The following values are all machine-learning estimates of the named functional's results, rather than calculations or measurements. Some random noise has been added.

With the surrogate HSE06 functional, the defect-pair binding energy (all species neutral, positive for attraction) for the first-neighbour pair formed by an interstitial Ta atom and an extra B atom between lattice sites in SiGe, ordered as zinc blende (the real alloy is random) works out to about 1.6 eV.
Property: neutral-state binding energy; system: germanium in which a vacant lattice site has captured the S_i defect; surrogate HSE06 value: 2.2 eV.
The surrogate HSE06 value of the total binding energy for a vacancy decorated with two As and one Se on adjacent substitutional sites in Si (Fd-3m) (remark: all defects neutral) is about 6.2 eV.
Result for La substituting for Ge next to a single Fe atom replacing Ge in germanium, surrogate HSE06 level, binding energy (drop in energy from two distant neutral defects to one neutral pair): 1.5 eV.
Method: surrogate HSE06; property: neutral complex binding energy; structure: a single Cr atom replacing Si adjacent to Li substituting for Si in SiGe (F-43m); value: 0.42 eV.
The surrogate HSE06 result for the defect-pair binding energy of a complex of an interstitial Ta atom and substitutional Sc on the Si site at nearest-neighbour separation in SiGe, ordered as zinc blende (the real alloy is random) (remark: all defects neutral) is 1.5 eV.
The neutral-interstitial binding energy that surrogate HSE06 assigns to the As2V cluster in Ge after capturing an extra Au atom between lattice sites is about 3.80 eV.
According to surrogate HSE06, the attachment energy (one extra neutral interstitial joining a neutral cluster, positive if bound) for a single Ti interstitial trapped by a vacancy with one Se on neighbouring lattice sites in Ge equals about 3.0 eV.
Surrogate HSE06 predicts the defect binding energy (pair and separate parts all uncharged, positive means bound) for a complex of one Ga atom in place of a host Si atom and a single S atom replacing Ge at nearest-neighbour separation in SiGe to be about 2.33 eV.
According to surrogate HSE06, the pair stabilization energy (energy saved by combining two neutral defects into a neutral complex) for the Cl-on-Ge substitution and interstitial Ti side by side in Ge equals 2.4 eV.
Turning to the Cu interstitial attached to a cluster of four Bi substituted next to a vacancy in germanium, the surrogate HSE06 incremental binding energy (separate cluster and interstitial minus the combined complex, all neutral) amounts to 1.2 eV.
Here the interstitial trapping energy for a vacancy decorated with two Sn on adjacent substitutional sites in Ge (Fd-3m) after capturing one Ni atom in an interstitial position (remark: all defects neutral) is given by surrogate HSE06 as about 2.5 eV.
The predicted binding energy (separated minus paired, all defects neutral) for the Ag-on-Ge substitution and the Zr_i defect in adjacent positions in the SiGe, ordered as zinc blende (the real alloy is random) lattice, using surrogate HSE06, is about 2.1 eV.
For a pair of adjacent defects in SiGe (F-43m) comprising one vanadium atom in an interstitial position and an interstitial Ta atom, the surrogate HSE06 neutral complex binding energy is 1.4 eV.
According to surrogate HSE06, the neutral-interstitial binding energy for F at an interstitial site attached to the Zn2V cluster in silicon equals 2.72 eV.
Question: For the complex formed when the Fe_i defect joins a vacancy whose nearest neighbours include three B in silicon, what is the capture energy (drop in energy on adding one neutral interstitial to the neutral cluster) in surrogate HSE06? Answer: 2.8 eV.
For a pair of adjacent defects in germanium comprising Ba occupying one Ge site and N occupying one Ge site, the pair dissociation energy (energy needed to split the neutral pair into isolated neutral defects) at the surrogate HSE06 level of theory is 2.8 eV.
